# Predictions of a model fitted to DFT (not calculations)

[ML-DFT-r2SCAN] MgMo5Co6 in Immm: DOS at EF = 0.527 per eV per atom
[ML-DFT-r2SCAN] Ba6Ga5O in R-3c: DOS at EF = 0.446 per eV per atom